# Properties predicted by machine learning for real and hypothetical materials

When a (001)-oriented SrSbS2F surface (P-1) (from the bulk band edges) is calculated with ML-DFT-r2SCAN, the E_vac − E_VBM is 5.87 eV.

When a (11-1)-oriented Sr2V2O7 surface (C2/m) (from the bulk band edges) is calculated with ML-DFT-r2SCAN, the E_vac − E_VBM is 7.18 eV.

We ran ML-DFT-HSE06 on a (110)-oriented CaTiGeO5 surface (C2/c) (from the bulk band edges) and found that its E_vac − E_VBM is 8.57 eV.

When a (211)-oriented Ag(AsF6)F surface (Pnma) (from the bulk band edges) is calculated with ML-DFT-HSE06, the E_vac − E_VBM is 10.62 eV.

When a (001)-oriented PdCrF4 surface (P-1) (from the bulk band edges) is calculated with ML-DFT-HSE06, the E_vac − E_VBM is 7.21 eV.

We ran ML-r2SCAN+U+rVV10 on a (210)-oriented KZr2S2Cl7 surface (P42/m) (from the bulk band edges) and found that its E_vac − E_VBM is 6.75 eV.

We ran ML-DFT-r2SCAN on a (10-1)-oriented double perovskite Sr2YSbO6 surface (from the bulk band edges) and found that its E_vac − E_VBM is 6.30 eV.

When a (11-20)-oriented Sc3VO7 surface (R3m) (from the bulk band edges) is calculated with ML-DFT-HSE06, the E_vac − E_VBM is 7.96 eV.

When the (110) surface of MgInAlTe4 (I-4) (from the bulk band edges) is calculated with ML-DFT-HSE06, the E_vac − E_VBM is 6.12 eV.

We ran ML-DFT-r2SCAN on a (10-14)-oriented BaGa2O(BO3)2 surface (R32) (from the bulk band edges) and found that its E_vac − E_VBM is 6.85 eV.

We ran ML-DFT-HSE06 on a (31-1)-oriented Ca2V3O8 surface (C2/m) (from the bulk band edges) and found that its E_vac − E_VBM is 6.13 eV.

We ran ML-DFT-r2SCAN on the (100) surface plane of CaAuO(AsO4) (C2/c) (from the bulk band edges) and found that its E_vac − E_VBM is 6.74 eV.

When the (110) surface of Ba2TiS4 (I4/mmm) (from the bulk band edges) is calculated with ML-DFT-HSE06, the E_vac − E_VBM is 6.00 eV.

We ran ML-DFT-HSE06 on a (100)-oriented Ba2Mg2BrF7 surface (P21/m) (from the bulk band edges) and found that its E_vac − E_VBM is 7.51 eV.

When the (100) surface of In3AsSe2S (Pmn21) (from the bulk band edges) is calculated with ML-DFT-HSE06, the E_vac − E_VBM is 6.03 eV.

We ran ML-DFT-HSE06 on a (001)-oriented MgP4O11 surface (P21/c) (from the bulk band edges) and found that its E_vac − E_VBM is 10.20 eV.